Approximate values: calculated results with some random noise added.

In the approximate HSE06 hybrid DFT description of a complex of Ge replacing La and Hf replacing La (Ge_{La}–Hf_{La}) in hexagonal La2O3, the metastable E(2+/+) - E_VBM is about 3.42 eV.
Within approximate r2SCAN meta-GGA, the metastable E(+/0) - E_VBM for a complex of Si replacing Ga and the Ga vacancy (Si_{Ga}–V_{Ga}) in β-Ga2O3 (C2/m, no. 12) (remark: the host may rearrange around Si_Ga–v_Ga(+1); Si_Ga–v_Ga can rearrange into a lower defect) comes to about 1.31 eV.
With exchange and correlation described by approximate HSE06 hybrid DFT, the metastable E(0/-) - E_VBM for a complex of Nb replacing Ti and the Ti vacancy (Nb_{Ti}–V_{Ti}) in antiferrodistortive TiSrO3 (remark: sensitive to the host's soft mode; the perfect host can distort, which the reference lacks; the host may rearrange around Nb_Ti–v_Ti(0); Nb_Ti–v_Ti can rearrange into a lower defect) is about 0.87 eV.
The metastable E(2+/+) - E_VBM that approximate r2SCAN meta-GGA assigns to a complex of S replacing O and S replacing O (S_{O}–S_{O}) in beta-Ga2O3 is about 1.63 eV.
The approximate r2SCAN meta-GGA value of the metastable E(0/-) - E_VBM for a complex of C replacing N and a Si-on-N antisite (C_{N}–Si_{N}) in beta-Si3N4 (P6_3/m, no. 176) is about 4.51 eV.
For a complex of Sr replacing Hf and Sr replacing Hf (Sr_{Hf}–Sr_{Hf}) in monoclinic HfO2 (remark: the host may rearrange around Sr_Hf–Sr_Hf(-2)), approximate HSE06 hybrid DFT gives the metastable E(2-/3-) - E_VBM as 2.2 eV.
With the approximate r2SCAN meta-GGA functional, the metastable E(2+/+) - E_VBM for a complex of Al replacing Zn and the Se vacancy (Al_{Zn}–V_{Se}) in ZnSe works out to 0.67 eV.
Using approximate HSE06 hybrid DFT, we find that the metastable E(0/-) - E_VBM for a complex of Ge replacing Si and Na in an interstitial position (Ge_{Si}–Na_{i}) in alpha-quartz SiO2 (remark: the host may rearrange around Ge_Si–Na_i(-1)) is 4.83 eV.
